Machine-learning estimates, not calculations

estimated r2SCAN+rVV10 gives a film of hexagonal Pr(0001) on tetragonal ScPO4(100) (remark: this method failed a lab check: work of separation) a work per unit area to separate the interface into two free surfaces of 1.37 J/m².
estimated r2SCAN+rVV10 gives a film of cubic Na2Se(110) on orthorhombic CaTiO3(001) a work per unit area to separate the interface into two free surfaces of 0.56 J/m².
estimated r2SCAN+rVV10 gives a film of body-centered tetragonal In(101) on hexagonal WC(10-10) a work per unit area to separate the interface into two free surfaces of 1.88 J/m².
estimated r2SCAN+rVV10 predicts that a film of rutile IrO2(101) on hexagonal PtSb(10-10) has a work per unit area to separate the interface into two free surfaces of 1.21 J/m².
estimated r2SCAN+rVV10 gives a film of cubic Li2Se(111) on hexagonal Si3N4(10-10) a work per unit area to separate the interface into two free surfaces of 1.81 J/m².
estimated r2SCAN+rVV10 gives P42/mnm Ti2N(110) on P4/mmm TiAl(110) a work per unit area to separate the interface into two free surfaces of 3.2 J/m².
estimated r2SCAN+rVV10 gives a film of tetragonal FeNi(001) on β-Ta2N(11-2-1) a work per unit area to separate the interface into two free surfaces of 4.26 J/m².
estimated r2SCAN+rVV10 gives C2/m TaTe2(20-1) on Pm-3m Ba3SnO(111) a work per unit area to separate the interface into two free surfaces of 1.46 J/m².
estimated r2SCAN+rVV10 predicts that a film of hexagonal HfB2(10-11) on hexagonal Ti(10-10) has a work per unit area to separate the interface into two free surfaces of 4.52 J/m².
estimated r2SCAN+rVV10 predicts that a film of cubic ScPt3(110) on monoclinic Bi2In4S9(100) (remark: this method failed a lab check: work of separation) has a work per unit area to separate the interface into two free surfaces of 1.44 J/m².
estimated r2SCAN+rVV10 predicts that a film of MAX-phase V2GaC(0001) on cubic Mo3Si(100) has a work per unit area to separate the interface into two free surfaces of 5.16 J/m².
estimated r2SCAN+rVV10 gives a film of rock-salt ThSe(100) on cubic BeSe(100) (remark: this method failed a lab check: work of separation) a work per unit area to separate the interface into two free surfaces of 0.72 J/m².
estimated r2SCAN+rVV10 gives a film of δ-NbN(100) on delafossite PtCoO2(11-20) a work per unit area to separate the interface into two free surfaces of 2.67 J/m².
estimated r2SCAN+rVV10 gives Pm-3m HfRu(110) on Pnma GdScO3(001) (remark: this method failed a lab check: work of separation) a work per unit area to separate the interface into two free surfaces of 2.81 J/m².
estimated r2SCAN+rVV10 predicts that Pnma TiB(101) on Im-3m Li(110) has a work per unit area to separate the interface into two free surfaces of 2.59 J/m².
estimated r2SCAN+rVV10 gives a film of hexagonal AlB2(10-11) on cubic GaSb(111)A (remark: this method failed a lab check: work of separation) a work per unit area to separate the interface into two free surfaces of 1.07 J/m².
estimated r2SCAN+rVV10 gives a film of orthorhombic Ni3B(010) on cubic SrMg(100) a work per unit area to separate the interface into two free surfaces of 3.28 J/m².
estimated r2SCAN+rVV10 predicts that R-3m CaCN2(11-20) on Pnma SrHfO3(001) has a work per unit area to separate the interface into two free surfaces of 1.43 J/m².
estimated r2SCAN+rVV10 predicts that a film of cubic PtAl(110) on PbFCl-type LaSF(001) (remark: this method failed a lab check: work of separation) has a work per unit area to separate the interface into two free surfaces of 1.29 J/m².
estimated r2SCAN+rVV10 predicts that a film of CsCl-type SmRh(110) on Ruddlesden-Popper Ba2ZrS4(001) (remark: this method failed a lab check: work of separation) has a work per unit area to separate the interface into two free surfaces of 1.31 J/m².
estimated r2SCAN+rVV10 gives a film of bcc Cr(110) on fcc Ni(100) a work per unit area to separate the interface into two free surfaces of 5.36 J/m².
estimated r2SCAN+rVV10 predicts that a film of α-MoGe2(001) on orthorhombic CaAg(010) has a work per unit area to separate the interface into two free surfaces of 2.07 J/m².
estimated r2SCAN+rVV10 gives a film of body-centered tetragonal In(101) on cubic NbO(100) a work per unit area to separate the interface into two free surfaces of 2.43 J/m².
estimated r2SCAN+rVV10 gives a film of monoclinic In2Ge2O7(010) on cubic RbBr(100) a work per unit area to separate the interface into two free surfaces of 0.68 J/m².
estimated r2SCAN+rVV10 gives a film of Mn5Si3-type Y5Si3(0001) on hexagonal CaAgP(10-10) (remark: this method failed a lab check: work of separation) a work per unit area to separate the interface into two free surfaces of 2.38 J/m².
estimated r2SCAN+rVV10 predicts that a film of hexagonal Zr(10-10) on rhombohedral Pt2Te3(0001) has a work per unit area to separate the interface into two free surfaces of 2.48 J/m².
estimated r2SCAN+rVV10 gives Im-3m W(111) on Fm-3m MgSe(100) (remark: this method failed a lab check: work of separation) a work per unit area to separate the interface into two free surfaces of 1.82 J/m².
estimated r2SCAN+rVV10 predicts that a film of tetragonal W2B(001) on cubic Fe4N(110) has a work per unit area to separate the interface into two free surfaces of 5.37 J/m².
estimated r2SCAN+rVV10 gives a film of CrB-type NiB(010) on cubic PtSn2(110) a work per unit area to separate the interface into two free surfaces of 1.87 J/m².
estimated r2SCAN+rVV10 gives P63/mmc Hf(0001) on Pnma SrCaSi(001) (remark: this method failed a lab check: work of separation) a work per unit area to separate the interface into two free surfaces of 1.82 J/m².
estimated r2SCAN+rVV10 predicts that a film of kagome CoSn(0001) on orthorhombic PbCl2(001) (remark: this method failed a lab check: work of separation) has a work per unit area to separate the interface into two free surfaces of 0.8 J/m².
estimated r2SCAN+rVV10 predicts that a film of cubic LuRh2(111) on orthorhombic Mo2C(010) has a work per unit area to separate the interface into two free surfaces of 4.44 J/m².